ML-r2SCAN gives CeCuP2Sb [P3m1, no. 156] a modulus of the electron spin polarization P(E_F) of 3 %. ML-r2SCAN predicts that Ge3Mn5Ni [Cmcm, no. 63] has a modulus of the electron spin polarization P(E_F) of 2 %. ML-r2SCAN predicts that MgNbV [Imma, no. 74] has a modulus of the electron spin polarization P(E_F) of 0 %. ML-r2SCAN gives Sc2CuAl3 [P63/mmc] a modulus of the electron spin polarization P(E_F) of 18 %.